{"formula": "V impurity in Ni at T = 450 K", "xc": "ML-r2SCAN meta-GGA", "Gibbs free energy of grain boundary segregation [eV]": -0.20}
{"formula": "α-CoC2O4·2H2O", "xc": "ML-r2SCAN+rVV10", "CBM effective mass [m₀]": 5.2}
{"formula": "LaAlTe2", "sg": "No. 129", "xc": "ML-r2SCAN+rVV10", "plasma frequency ωp [eV]": 2.23}
{"formula": "CsTlRuF6", "sg": "No. 44", "case": "(172) slab, from the bulk band edges", "xc": "ML-r2SCAN meta-GGA", "IP [eV]": 5.54}